Estimates from a network trained on simulations for possibly hypothetical materials (not calculations).

With ML-r2SCAN meta-GGA, we obtain for ZnGa5Fe2Pd2Pt2 in Immm, no. 71 an energy of formation of -0.38 eV/atom.